Compound, Symmetry, System, Method, Result
SrLaAl3O7, Cmm2, "neutral Sr vacancy, Sr-rich", ML-r2SCAN, net magnetic moment change Δμ 1.8 μB
Al2GaAg, P-6m2, -, ML-r2SCAN, estimated E_g^SOC 0.0 eV